Estimates for ideal, clean interfaces

## Fd-3m ZrMo2(100) on P-6m2 NbN(10-11)
estimated r2SCAN+rVV10 results
ideal work of separation (W_sep): 4.07 J/m2

## Pm-3m PrMg(100) on Fm-3m LuS(100)
estimated r2SCAN+rVV10 results
ideal work of separation (W_sep): 1.85 J/m2

## Fd-3m LiZn(110) on Fm-3m PbSe(100)
estimated r2SCAN+rVV10 results
remark: this method failed a lab check: work of separation
ideal work of separation (W_sep): 1.05 J/m2

## iridium(111)/tetrairon nitride (111) interface
estimated r2SCAN+rVV10 results
ideal work of separation (W_sep): 6.39 J/m2

## tantalum monoboride (010)/Pd5B2(100) interface
estimated r2SCAN+rVV10 results
ideal work of separation (W_sep): 4.49 J/m2

## dinickel silicide (001)/MnPd(110) interface
estimated r2SCAN+rVV10 results
ideal work of separation (W_sep): 3.48 J/m2

## CoPt(100)/dititanium nitride (210) interface
estimated r2SCAN+rVV10 results
ideal work of separation (W_sep): 4.59 J/m2

## indium arsenide (100)/indium phosphide (110) interface
estimated r2SCAN+rVV10 results
ideal work of separation (W_sep): 1.39 J/m2

## P21/c MoO2(100) on R-3 ZnGeO3(0001)
estimated r2SCAN+rVV10 results
remark: this method failed a lab check: work of separation
ideal work of separation (W_sep): 0.77 J/m2

## tungsten disilicide (001)/Cu3AsS4(110) interface
estimated r2SCAN+rVV10 results
remark: this method failed a lab check: work of separation
ideal work of separation (W_sep): 1.55 J/m2

## trivanadium silicide (100)/lithium antimonide (100) interface
estimated r2SCAN+rVV10 results
remark: this method failed a lab check: work of separation
ideal work of separation (W_sep): 1.71 J/m2

## Fd-3m NdPt2(100) on Pmmn CuTe(001)
estimated r2SCAN+rVV10 results
ideal work of separation (W_sep): 1.38 J/m2

## YCuS2(100)/barium sulfide (100) interface
estimated r2SCAN+rVV10 results
ideal work of separation (W_sep): 0.49 J/m2

## cobalt aluminide (110)/magnesium iodide (0001) interface
estimated r2SCAN+rVV10 results
remark: this method failed a lab check: work of separation
ideal work of separation (W_sep): 0.21 J/m2

## CoGa(110)/PdCoO2(0001) interface
estimated r2SCAN+rVV10 results
ideal work of separation (W_sep): 4.52 J/m2

## BaPd(010)/Hf5Ge3(10-11) interface
estimated r2SCAN+rVV10 results
ideal work of separation (W_sep): 1.78 J/m2

## YMg(100)/Ba3SnO(100) interface
estimated r2SCAN+rVV10 results
ideal work of separation (W_sep): 1.72 J/m2

## niobium-germanium(100)/YZn(110) interface
estimated r2SCAN+rVV10 results
ideal work of separation (W_sep): 3.23 J/m2

## Ba3SnO(100)/PdHg(111) interface
estimated r2SCAN+rVV10 results
ideal work of separation (W_sep): 2.12 J/m2

## film of rhodium(001) on calcium oxide (001)
estimated r2SCAN+rVV10 results
remark: this method failed a lab check: a work of adhesion's change between two substrates
separation work: 1.22 J/m2

## I4/mmm Dy2O2Te(101) on P-3m1 MgI2(0001)
estimated r2SCAN+rVV10 results
ideal work of separation (W_sep): 0.27 J/m2

## strontium metasilicate (11-1)/SrMg2As2(10-11) interface
estimated r2SCAN+rVV10 results
ideal work of separation (W_sep): 0.64 J/m2

## YbPd(110)/yttrium diboride (10-10) interface
estimated r2SCAN+rVV10 results
ideal work of separation (W_sep): 3.7 J/m2

## tungsten carbide (11-20)/YAg(100) interface
estimated r2SCAN+rVV10 results
ideal work of separation (W_sep): 3.76 J/m2

## Pd3Sn(100)/copper indium diselenide (110) interface
estimated r2SCAN+rVV10 results
remark: this method failed a lab check: work of separation
ideal work of separation (W_sep): 1.81 J/m2

## zirconium silicon sulfide (001)/LaMg3(100) interface
estimated r2SCAN+rVV10 results
ideal work of separation (W_sep): 1.33 J/m2

## hafnium pentatelluride (010)/molybdenum disilicide (101) interface
estimated r2SCAN+rVV10 results
ideal work of separation (W_sep): 0.7 J/m2

## I-42d AgAlS2(101) on F-43m ZnSe(100)
estimated r2SCAN+rVV10 results
ideal work of separation (W_sep): 0.79 J/m2

## MgSe2(110)/BaAu2P4(001) interface
estimated r2SCAN+rVV10 results
ideal work of separation (W_sep): 1 J/m2

## rubidium sulfide (111)/zinc oxide (10-10) interface
estimated r2SCAN+rVV10 results
ideal work of separation (W_sep): 0.69 J/m2

## AuSn4(001)/Ti3B4(001) interface
estimated r2SCAN+rVV10 results
ideal work of separation (W_sep): 2.18 J/m2

## zirconium monosulfide (001)/zirconium ditelluride (0001) interface
estimated r2SCAN+rVV10 results
ideal work of separation (W_sep): 0.6 J/m2